Calculated results with some random noise added

[approximate HSE06] A-La2O3, (Zr_{La}–F_{O}) defect complex (remark: a level of Zr_La(0) may be missing): E_bind (F_{O} (q = +1) + Zr_{La} (q = 0) → (F_{O}-Zr_{La}) (q = +1), positive means attraction) = 0.21 eV
[approximate r2SCAN] Y2O3 (Ia-3), N migration by the vacancy mechanism, bixbyite, on O's site, paired with a vacancy of O, charge -1 (remark: At the highest saddle the closed shell isn't the lowest electronic state): 3D migration barrier = 2.42 eV